{"formula": "tetragonal Mn2Na2O3", "sg": "P43212, no. 96", "xc": "ML-r2SCAN+U", "effective hole mass [m₀]": 4.2}
{"formula": "glassy Al-Si-Ge-O-N (cation ratio Al:Si:Ge = 52:38:10, N/(N+O) = 0.38)", "xc": "ML-r2SCAN+rVV10", "remark": "a learned potential made the glass", "modulus of elasticity in tension [GPa]": 162}
{"formula": "cubic Ir2NiSe4 (211) surface", "sg": "Fd-3m, no. 227", "xc": "ML-r2SCAN+rVV10", "WF [eV]": 5.18}
{"formula": "triclinic C14H13HgScF4N5", "sg": "P-1, no. 2", "xc": "ML-r2SCAN+rVV10", "CBM effective mass [m₀]": 5.5}